Formula	Symmetry	System	Theory	Remark	Result
Sr₄InOS₄	C2/m	(101)-oriented surface	ML-PBEsol	-	surface energy per unit area 0.44 J m-2
orthorhombic YGe(111)/cubic ZrN(100) junction	-	-	ML-r2SCAN+rVV10	this method failed a lab check	work of separation (WoS) 1.59 J m-2
single-layer BiOBr contacted by Tl(101̄0)	-	-	ML-r2SCAN+rVV10 with HSE06 band edges	this method failed a lab check	electron barrier height -0.48 eV
film of tetragonal MoSi₂(001) on TiO₂(112) (I4₁/amd)	-	-	ML-r2SCAN+rVV10 with HSE06 band edges	this method failed a lab check	electron barrier height 0.21 eV
H₂BOF₃	P2₁/c	-	ML-r2SCAN+rVV10	-	formation enthalpy -2.28 eV/atom
glassy Ge–Sb (88 at.% Ge and 12 at.% Sb)	-	-	ML-r2SCAN with HSE06's shift	a learned potential made the glass; this method failed a lab check	estimated Tauc bandgap E_g 0.35 eV
CuCdI₄	I4̄	-	ML-r2SCAN+U+rVV10	-	estimated energy gap 0.30 eV
Cr(110)/BeO(101̄0) interface	-	-	ML-r2SCAN+rVV10	this method failed a lab check	interfacial cleavage energy 1.05 J m-2
glassy Nb₀.₆₃Si₀.₂₆Ti₀.₁₁Ox	-	-	ML-r2SCAN+rVV10	a learned potential made the glass	density 3.64 g cm⁻³
a-NAlO₄/GaSb interface	-	-	ML-r2SCAN with hybrid band edges	a learned potential made the glass; this method failed a lab check	conduction-band offset (NAlO₄ minus GaSb) 2.39 eV
AlGaP (31.25% Al)/AlAsP (25% P) heterojunction, coherently strained to (110)-oriented GaAs	-	-	ML-HSE06 + SOC	this method failed a lab check	valence-band offset (Al₀.₃₁₂₅Ga₀.₆₈₇₅P minus AlAs₀.₇₅P₀.₂₅) 0.15 eV
La₄Al₂O₉	P2₁/c	-	ML-r²SCAN	-	high-frequency dielectric constant ε_∞ 3.65